## cubic Cd3ZnTe4 (P-43m, No. 215), Al_Zn
ML-r2SCAN+rVV10 with HSE06 band edges results
remark: further charges may be stable
ε(+1/0) − Ev: 1.7 eV

## Ba3CaC4N8 (I-4m2), Sc on Ba's site
ML-HSE06 results
remark: further charges may be stable
ε(+1/0) − Ev: 3.6 eV

## cubic Ga7AlP8 (F-43m, No. 216), P_i
ML-HSE06 results
remark: further charges may be stable
ε(+1/0) − Ev: 0.9 eV

## hexagonal Sr3(YTe3)P (P63/mmc, No. 194), Vac_P
ML-DD-RSH-CAM results
remark: further charges may be stable
ε(+1/0) − Ev: 1.7 eV

## HgZn2Se3 (Cc), Y on Hg's site
ML-HSE06 results
remark: further charges may be stable
ε(+1/0) − Ev: 1.4 eV

## triclinic KLi4NbO5 (P-1, No. 2), Vac_O
ML-DD-RSH-CAM results
remark: further charges may be stable
ε(+1/0) − Ev: 4.8 eV

## HgCd2O3 (R-3m), F on O's site
ML-HSE06 results
remark: further charges may be stable
ε(+1/0) − Ev: 1.3 eV

## triclinic Ba2InPuO6 (P-1, No. 2), Li_i
ML-HSE06 results
remark: further charges may be stable
ε(+1/0) − Ev: 2.4 eV

## rhombohedral Mg3Cd2O5 (R-3m, No. 166), O_i
ML-HSE06 results
remark: further charges may be stable
ε(+1/0) − Ev: 0.5 eV

## beta-B2HfO5, B_i
ML-HSE06 results
remark: further charges may be stable
ε(+1/0) − Ev: 4.9 eV

## tetragonal SnAs2 (I4122, No. 98), Vac_As
ML-DD-RSH-CAM results
remark: further charges may be stable
ε(+1/0) − Ev: 0.5 eV

## monoclinic P2S7 (P21/c, No. 14), Cl_S
ML-r2SCAN+rVV10 with HSE06 band edges results
remark: further charges may be stable
ε(+1/0) − Ev: 1.6 eV

## rhombohedral CoAlN2 (R-3m, No. 166), Si_N
ML-HSE06 results
remark: further charges may be stable
ε(+1/0) − Ev: 1.4 eV

## tetragonal MgNiS2 (I-42m, No. 121), I_S
ML-r2SCAN with HSE06 band edges results
remark: further charges may be stable
ε(+1/0) − Ev: 1.9 eV

## KNaTe (P4/nmm), Sr on Na's site
ML-r2SCAN+rVV10 with HSE06 band edges results
remark: further charges may be stable
ε(+1/0) − Ev: 2.9 eV

## rhombohedral RbPt2S3 (R-3m, No. 166), Cl_S
ML-r2SCAN with HSE06 band edges results
remark: further charges may be stable
ε(+1/0) − Ev: 1.2 eV

## rhombohedral CaCd4Te5 (R3m, No. 160), Te_Cd
ML-r2SCAN+rVV10 with HSE06 band edges results
remark: further charges may be stable
ε(+1/0) − Ev: 0.4 eV

## rhombohedral CaSi(BO3)2 (R-3, No. 148), Y_Ca
ML-r2SCAN with HSE06 band edges results
remark: further charges may be stable
ε(+1/0) − Ev: 6.7 eV

## orthorhombic SiSe2 (Ibam, No. 72), Cr_Si
ML-HSE06 results
remark: further charges may be stable
ε(+1/0) − Ev: 0.0 eV

## orthorhombic CdZnO2 (Pna21, No. 33), In_Cd
ML-HSE06 results
remark: further charges may be stable
ε(+1/0) − Ev: 1.6 eV

## KNdS2 (R-3m), Zr on Nd's site
ML-r2SCAN+rVV10 with HSE06 band edges results
remark: further charges may be stable; 4f levels left out
ε(+1/0) − Ev: 2.6 eV

## orthorhombic LaGaO3 (Pnma, No. 62), Ga_La
ML-r2SCAN with HSE06 band edges results
remark: further charges may be stable
ε(+1/0) − Ev: 0.8 eV

## Sr2PbS4 (Pnma), Pb vacancy
ML-HSE06 results
remark: further charges may be stable
ε(+1/0) − Ev: 1.5 eV

## monoclinic Cd2Ge2As3P (C2, No. 5), Al_Ge
ML-r2SCAN+rVV10 with HSE06 band edges results
remark: further charges may be stable
ε(+1/0) − Ev: 0.0 eV

## hexagonal MgSe (P63mc, No. 186), Mg-site vanadium
ML-HSE06 results
remark: further charges may be stable
ε(+1/0) − Ev: 1.7 eV

## La5O2NSe4 (C2/m), O vacancy
ML-r2SCAN with HSE06 band edges results
remark: further charges may be stable
ε(+1/0) − Ev: 2.2 eV

## monoclinic K3La2CeS6 (C2/m, No. 12), H_S
ML-HSE06 results
remark: further charges may be stable
ε(+1/0) − Ev: 1.7 eV

## chalcopyrite AgInTe2, Mg_In
ML-r2SCAN+rVV10 with HSE06 band edges results
remark: further charges may be stable
ε(+1/0) − Ev: 0.0 eV

## orthorhombic GeSe (Pnma, No. 62), Al_Ge
ML-HSE06 results
remark: further charges may be stable
ε(+1/0) − Ev: 0.6 eV

## rhombohedral Al2S3 (R3m, No. 160), S_Al
ML-r2SCAN with HSE06 band edges results
remark: further charges may be stable
ε(+1/0) − Ev: 0.9 eV

## tetragonal Sm2Ti2O5S2 (I4/mmm, No. 139), H_i
ML-HSE06 results
remark: further charges may be stable; 4f levels left out
ε(+1/0) − Ev: 2.0 eV

## tetragonal Ca3Bi2O6 (I4/mmm, No. 139), Ba_Ca
ML-DD-RSH-CAM results
remark: further charges may be stable
ε(+1/0) − Ev: 0.3 eV